Calculated results with some random noise added

HfO2 (Pca21), substitutional N on the O site directly beside the Si-on-Hf substitution by approximate HSE06 (remark: some electrons of N_O–Si_Hf(-2) may be the host's own) => complex binding energy for total charge -2 0.01 eV
4H-SiC, single P atom replacing Si in the first coordination shell of a vacant Si site by approximate HSE06 (remark: P_Si–v_Si can rearrange into a lower defect; v_Si can rearrange into a lower defect) => fixed-charge binding energy for P_Si(+1) + v_Si(-2) → P_Si–v_Si(-1) 1.31 eV
wurtzite GaN, Ge_Ga-Li_Ga pair by approximate HSE06 => binding energy evaluated at the conduction band's bottom 1.2 eV
germanium, Sn_Ge-O_i complex by approximate HSE06 => binding energy at E_F = the valence band's top -0.06 eV
baddeleyite (ZrO2), O vacancy in the first coordination shell of a single Zr vacancy by approximate HSE06 (remark: v_Zr can rearrange into a lower defect) => binding energy (positive if they attract) (v_O(+1) + v_Zr(-4) → v_O–v_Zr(-3)) 1.84 eV
HfZrO4 (Pc), W on Hf's site next to Y on Hf's site, an ordered alloy by approximate HSE06 => energy lowering upon pairing, W_Hf(+1) + Y_Hf(-1) → W_Hf–Y_Hf(0) 0.03 eV
wurtzite AlN, Sc on the Al sublattice with a vacancy on the Al sublattice as its nearest neighbour by approximate HSE06 (remark: Sc_Al–v_Al can rearrange into a lower defect; v_Al can rearrange into a lower defect) => complex binding energy for total charge -2 0.11 eV
zinc-blende InP, complex of Be in place of one In atom and Mg on the In site by approximate HSE06 => neutral binding energy 0.47 eV
zinc-blende AlAs (F-43m), complex of a single O atom replacing As and the O-on-As substitution at nearest-neighbour separation by approximate HSE06 => binding energy (positive if they attract) (Fermi level at the valence band's top) -0.26 eV
α-quartz SiO2 (P3221), complex of a N atom occupying an O site and Sn at a Si site by approximate HSE06 (remark: the host may rearrange around N_O–Sn_Si(+2)) => energy lowering upon pairing, N_O(+1) + Sn_Si(0) + h⁺ → N_O–Sn_Si(+2) 1.12 eV
β-Si3N4, nearest-neighbor pair of P on the Si site and a P_Si substitution by approximate HSE06 => complex binding energy for total charge 0 1.62 eV
beta-Ga2O3 (C2/m), S on O's site next to Ti on Ga's site by approximate HSE06 => binding energy of the pair in charge state 0 -0.04 eV